Values estimated by a neural network for possibly hypothetical materials (not calculations):

Compound & Space group & Theory & Result \\
\hline
Cu2ZnSiSe4 & I-42m & ML-r2SCAN meta-GGA & electronic permittivity 8.4 \\
Cs3TiF7 & P4/mbm & ML-HSE06 hybrid DFT & electronic permittivity 2.27 \\
Zn$_8$Se$_7$S & F$\bar{4}$3m & ML-HSE06 hybrid DFT & electronic permittivity 5.95 \\
LaGd$_4$Y$_3$O$_8$Te$_2$F$_4$ & P4mm & ML-r2SCAN meta-GGA & electronic permittivity 5.02 \\
NaBiS2 & Fd-3m & ML-r2SCAN meta-GGA & electronic permittivity 7.65 \\
AgFe(SeO$_4$)$_2$ & C2/m & ML-r²SCAN+U and HSE06 & electronic permittivity 3.47 \\
Y6MgSn2S14 & P3 & ML-HSE06 hybrid DFT & electronic permittivity 6.31 \\
K$_{15}$HfMg$_2$Br$_9$O$_{10}$ & P2$_1$/c & ML-r²SCAN0 & electronic permittivity 2.37 \\
Pb$_5$ZnGa$_6$S$_{15}$ & Ama2 & ML-HSE06 hybrid DFT & electronic permittivity 6.52 \\
TaO2F & Cmcm & ML-r2SCAN meta-GGA & electronic permittivity by r2SCAN 3.89 \\
CsKRhF$_6$ & P312 & ML-r2SCAN meta-GGA & electronic permittivity by r2SCAN 2.24 \\
BaLaAl$_3$O$_7$ & Cmm2 & ML-r2SCAN meta-GGA & electronic permittivity 3.14 \\
NaV$_3$O$_8$ & P2$_1$/m & ML-r2SCAN meta-GGA & electronic permittivity by r2SCAN 4.59 \\
C$_4$H$_{10}$N$_{16}$O$_8$ & P$\bar{1}$ & ML-HSE06 hybrid DFT & electronic permittivity 2.85 \\
Ag4BeAlSi4O12Cl & P-1 & ML-HSE06 hybrid DFT & electronic permittivity 2.84 \\
ZnIn$_2$SnO$_6$ & Pca2$_1$ & ML-HSE06 hybrid DFT & electronic permittivity 4.07 \\
Cu4PbAs2O6 & P-1 & ML-r2SCAN meta-GGA & electronic permittivity 5.82 \\
C10H12Nd2S14 & P-1 & ML-r²SCAN and r²SCAN+rVV10 & electronic permittivity 3.91 \\
Gd$_2$MgHfO$_6$ & Ibca & ML-HSE06, on the structure from r²SCAN & electronic permittivity 3.69 \\
InP3O9 & P21/c & ML-r2SCAN meta-GGA & electronic permittivity 2.47 \\
LuHfTaO$_6$ & P2$_1$/c & ML-HSE06 hybrid DFT & electronic permittivity 4.18 \\
Zr$_2$Os$_3$Sb$_2$ & R3m & ML-PBEsol+U & electronic permittivity 23.0 \\
Rb$_2$OsO$_2$Cl$_4$ & I4/mmm & ML-HSE06 hybrid DFT & electronic permittivity 2.81 \\
RuAs$_4$P$_4$ & P1 & ML-HSE06 hybrid DFT & electronic permittivity 14.3 \\
Mn$_2$(PO$_4$)Cl & Pna2$_1$ & ML-r²SCANh & electronic permittivity 2.97 \\
C$_2$OP$_2$ & P1 & ML-r2SCAN meta-GGA & electronic permittivity by r2SCAN 5.44 \\
Sr$_2$Mn(HSeO$_3$)$_2$(SeO$_3$)$_2$ & P$\bar{1}$ & ML-r²SCAN and HSE06 & electronic permittivity 3.02 \\
GaAl$_3$Sb$_4$ & I$\bar{4}$2m & ML-r2SCAN meta-GGA & electronic permittivity by r2SCAN 11.2 \\
Gd2Ge2O7 & C2/m & ML-r2SCAN meta-GGA & electronic permittivity 3.40 \\
Ag$_3$NbS$_4$ & Pmn2$_1$ & ML-r²SCAN and r²SCAN+rVV10 & electronic permittivity 7.38 \\
BiKO12P4 & P21/c & ML-HSE06 hybrid DFT & electronic permittivity 2.68 \\
MgHf(BO$_3$)$_2$ & Ima2 & ML-r2SCAN meta-GGA & electronic permittivity 3.25 \\